A fitted model's guesses for real and hypothetical materials (not first-principles results):

According to ML-r2SCAN meta-GGA, Nb6WIr in Amm2 has a reflectance at 550 nm of 63.4 %.

According to ML-r2SCAN meta-GGA, HfVCoZn in F-43m has a reflectance at 550 nm of 48.0 %.